Estimates, from a fitted model

# ML-estimated melting temperature [K]; ML-estimated heat of formation [eV/atom]; ML-estimated shear modulus μ [GPa]; ML-estimated highest phonon frequency [meV]
K2O7Sb4 = 881, -1.64, 13, 84.6
PrH4O4 = 790, -1.84, 23, 437
LuPdN2 = 1783, -0.84, 90, 86.4
ScCoSb = 1598, -0.75, 59, 33.3
In4Fe5Pt2 = 1328, -0.17, 45, 28.8
SbBr5 = 317, -0.47, 4.5, 33.4
BaCd2InTm = 1108, -0.44, 20, 18.0
CoY = 1379, -0.17, 33, 25.9